Surrogate-model predictions

crystal & symmetry & case & functional & result \\
\hline
2H-WSe2 & P63/mmc & extra O atom between lattice sites immediately neighbouring Zr substituting for W & ML-predicted HSE06 & complex binding energy, Zr_W(0) + O_i(0) → Zr_W–O_i(0) 0.65 eV \\
wurtzite GaN & - & Sn in place of one Ga atom beside Li substituting for Ga & ML-estimated HSE06 & binding energy for E_F pinned at mid-gap 1.01 eV \\
β-Si3N4 & - & complex of Al on the Si site and interstitial O & ML-HSE06 & binding energy (positive if they attract) (Al_Si(-1) + O_i(-2) → Al_Si–O_i(-3)) -0.82 eV \\
monoclinic HfO2 & P21/c & 1NN complex of the Nb_Hf substitutional defect with W on the Hf sublattice & ML-HSE06 & pair binding energy at total charge -2 -0.12 eV \\